Predictions of a model fitted to DFT for known or invented materials (not simulated directly):

Within ML-r2SCAN+rVV10 with HSE06 band edges, a lead atom occupying a bismuth lattice site in InBiBa2S5 (Cmc21) (remark: further charges may be stable) is found to have a (0/1-) acceptor level above the valence band of 0.6 eV.
TaSb2O7 (P1) was studied in ML-r²SCAN, where its m_h equals 3 mₑ.
the interface of Si0.875Ge0.125 with ZnSe grown on AlAs0.75P0.25(110) was studied in ML-HSE06 with spin–orbit coupling (remark: this method failed a lab check), where its electron barrier from the first layer into the second layer equals 0.3 eV.
Within ML-r²SCAN, the (211) surface of CdInAlSnSb4 (I-4) is found to have a surface formation energy of 0.5 J/m2.
LaCsS2 (C2/c) was studied in ML-HSE06, where its formation enthalpy equals -2.0 eV per atom.
Within ML-r²SCAN, cobalt containing dissolved cadmium at 600 kelvin is found to have a grain boundary segregation free energy of -0.7 eV.
a Nb (100) contact to 1L-WS2 was studied in ML-r2SCAN+rVV10, where its energy per unit area to separate the interface into unrelaxed slabs equals 2.0 J/m2.
a TaN (100) contact to 1L-ZrS3 was studied in ML-r2SCAN+rVV10 with HSE06 band edges (remark: this method failed a lab check), where its Schottky barrier Φ_n equals 0.1 eV.
Within ML-r2SCAN+rVV10, zinc diphosphide (ZnP2) (C2/c) (temperature: 300) is found to have a r2SCAN-BTE orientationally averaged lattice thermal conductivity at room temperature in the isotopically pure limit of 21 W/(m K).
Within an ML model of the study of adsorption in HSE06 (starting from r2SCAN's structures), Zn4Rh6Pd2Zr(103) (Immm) is found to have a HSE06 adsorption energy of H of -0.9 eV.
Within ML-r2SCAN with HSE06 band edges, TiIr on GaN(10-10) (remark: this method failed a lab check) is found to have a Schottky barrier Φ_n of 0.7 eV.
a-S0.35Sb0.33Te0.18As0.14 was studied in ML-r2SCAN with HSE06's shift (remark: a learned potential made the glass; this method failed a lab check), where its estimated band gap energy by the Tauc method equals 1.1 eV.